Machine-learning estimates, not calculations

Formula  Method  Remark  W_sep [J/m^2]
orthorhombic K₂SO₄ (100)/cubic MgO (100) interface  ML-estimated r2SCAN+rVV10  -  0.39
orthorhombic TiGe₂ (111)/trigonal Ni₂In₃ (0001) interface  ML-estimated r2SCAN+rVV10  -  1.98
rhombohedral RbHoSe₂ (10-14)/rhombohedral B₆P (10-11) interface  ML-estimated r2SCAN+rVV10  -  1.18
I4/mmm MoSi2(101) on Fm-3m Cu(111)  ML-estimated r2SCAN+rVV10  -  3.53
Ti-ended Ti₅Si₃ (0001)–La (111) interface  ML-estimated r2SCAN+rVV10  this method has passed no lab check, and failed one on pairs that react  2.47
hexagonal Hf₅Ge₃ (10-10)/cubic RuAl (110) interface  ML-estimated r2SCAN+rVV10  -  4.24
Fm-3m HgPo(100) on Fd-3m LiGa(110)  ML-estimated r2SCAN+rVV10  -  1.45
tetragonal Sn (100)/hexagonal Pd₂Ge (10-10) interface  ML-estimated r2SCAN+rVV10  -  2.05
cubic ZnTe (110)/orthorhombic GdGaO₃ (001) interface  ML-estimated r2SCAN+rVV10  -  0.55
rhombohedral HgIn (10-14)/cubic LaPd₃ (100) interface  ML-estimated r2SCAN+rVV10  -  2.78
cubic ScNi₂ (111)/cubic TaRuSb (110) interface  ML-estimated r2SCAN+rVV10  this method failed a lab check: work of separation  3.59
tetragonal ZrS (001)/tetragonal BaTiO₃ (100) interface  ML-estimated r2SCAN+rVV10  this method failed a lab check: work of separation  0.85
cubic NdS (100)/cubic CdS (110) interface  ML-estimated r2SCAN+rVV10  this method failed a lab check: work of separation  1.01
cubic Fe₃Si (110)/orthorhombic CsPbBr₃ (010) interface  ML-estimated r2SCAN+rVV10  this method failed a lab check: work of separation  0.92
tetragonal LaOF (100)/rhombohedral CuGaO₂ (01-12) interface  ML-estimated r2SCAN+rVV10  -  0.84
orthorhombic Ru₂Si (010)/orthorhombic RbO (011) interface  ML-estimated r2SCAN+rVV10  this method failed a lab check: work of separation  0.55
orthorhombic Hf₃AlN (010)/hexagonal BN (0001) interface  ML-estimated r2SCAN+rVV10  this method failed a lab check: work of separation  0.39
Fd-3m ZrMo2(110) on Pm-3m LaZn(110)  ML-estimated r2SCAN+rVV10  -  3.15
hexagonal LaGa₂ (10-12)/tetragonal Ba₃TiS₅ (001) interface  ML-estimated r2SCAN+rVV10  this method failed a lab check: work of separation  1.51
P4bm Ba2TiSi2O8(110) on P63/mmc K3Sb(0001)  ML-estimated r2SCAN+rVV10  -  1.08
monoclinic Hf₂Te (001)/InSe (0001) (P6₃/mmc) interface  ML-estimated r2SCAN+rVV10  this method failed a lab check: work of separation  0.55
orthorhombic ZnSb (100)/tetragonal Cu₂CdSnS₄ (001) interface  ML-estimated r2SCAN+rVV10  -  0.44
cubic HoRh (110)/cubic LiI (110) interface  ML-estimated r2SCAN+rVV10  this method failed a lab check: work of separation  0.81
monoclinic Nb₂Se₃ (10-1)/cubic NaH (100) interface  ML-estimated r2SCAN+rVV10  this method failed a lab check: work of separation  0.59